Neural-network predictions for materials that may not exist (not simulated directly).

ML-r2SCAN run on AlInGa2Si2Ni2Pt (R3), (0001) surface finished: work function = 4.36 eV
ML-r2SCAN run on B17.4Si14.1Ge4.7O63.8 glass (remark: a learned potential made the glass) finished: low-frequency dielectric constant = 3.82
ML-r2SCAN+rVV10 run on amorphous Al69Hf16Ba15 oxide (remark: a learned potential made the glass) finished: Young's modulus (Y) = 110 GPa
ML-r2SCAN+rVV10 run on monolayer h-BN on Ti2CCl2 finished: work of separation without relaxation = 0.26 J/m²
ML-r2SCAN run on CuN3Ti4Zn (Cm, no. 8), (13-3) face finished: surface formation energy = 1.60 J/m²
ML-r2SCAN+rVV10 with HSE06 band edges run on Pm-3m KMgH3(110) on Fmmm Rb2P3(111) finished: barrier height for holes going from KMgH3 to Rb2P3 = -2.24 eV
ML-HSE06 with spin–orbit coupling run on In0.625Ga0.375As/Al0.4375Ga0.5625As0.5Sb0.5 on InP(001) (remark: this method failed a lab check) finished: barrier height for holes going from In0.625Ga0.375As to Al0.4375Ga0.5625As0.5Sb0.5 = -0.17 eV
ML-r2SCAN run on AgGa2LiTe6Zn2 (Pc, no. 7), (010) face finished: surface formation energy = 0.27 J/m²